Estimates, from a fitted model

Columns: ML-estimated C_44 [GPa]; ML-estimated bulk modulus [gigapascals]
Co0.7Ru0.3 | 125 221
ZrSe4In (F-43m) | 15.1 35.1
AgBi | 6.6 49.6
CuCrNi | 98 155
Ba2Ti7O16 | 67 135
BaKF3 | 15.2 40.1
Nd0.67La0.33 | 15.9 31.2
Gd2Ti2S7 | 41.2 82
CuClF | 12.8 28.4
Mg0.92Mn0.08F2 (P42/mnm, no. 136) | 57 104
NbMn | 79 165
Nb0.7Mo0.3 | 38.9 199
ZnCo | 106 147
Li0.95Na0.05N | 21.3 43.4
Gd3DyO6 | 63 138
Au0.6Os0.4P3 | 72 127
Ta0.99W0.01 | 83 198
FeB2O4 | 90 184
MoAg3ClO4 | 9.8 56
In0.64Pd1.36 | 47.2 147
Na3Mn3Co2N3O17 | 23.8 57
Co3ZnNb2O9 | 53 167
EuTi0.91Nb0.09O3 (Pm-3m, no. 221) | 108 184
Se3In2(SiO4)3 | 36.5 65